Rough figures, taken from calculations and perturbed at random

formula	space group	system	theory	remark	result
HfZrO4	Pc	nearest-neighbor pair of a vacant Hf site and F on the O site, an ordered alloy	approximate HSE06	F_O–v_Hf can rearrange into a lower defect; v_Hf can rearrange into a lower defect	binding energy when E_F lies at the conduction band's bottom 1.04 eV
ferroelectric orthorhombic HfO2	-	lanthanum at a hafnium site paired with zirconium replacing a hafnium atom	approximate HSE06	the host may rearrange around La_Hf–Zr_Hf(+2); the host may rearrange around La_Hf(+2)	Fermi-level-dependent binding energy at the host's own trapped hole's level 0.51 eV
wurtzite GaN	-	C on Ga's site next to S on N's site	approximate HSE06	the host may rearrange around C_Ga–S_N(0)	binding energy (positive if they attract) (C_Ga(+1) + S_N(+1) + 2 e⁻ → C_Ga–S_N(0)) 1.36 eV
c-Si	-	nearest-neighbour pair of Zn substituting for Si and an interstitial Cr atom	approximate HSE06	-	complex binding energy, Zn_Si(0) + Cr_i(+1) → Zn_Si–Cr_i(+1) 1.87 eV
β-Ga2O3	-	Be on Ga's site next to Zn on Ga's site	approximate HSE06	-	binding energy (positive if they attract) (Fermi level at the conduction band's bottom) -0.53 eV
4H-SiC	-	Ge_Si-Ge_Si complex	approximate HSE06	-	charge-neutral pair binding energy 0.2 eV
monoclinic ZrO2	-	N on the O site next to a H atom at an interstitial site	approximate HSE06	-	binding energy associated with N_O(-1) + H_i(+1) → N_O–H_i(0) 0.83 eV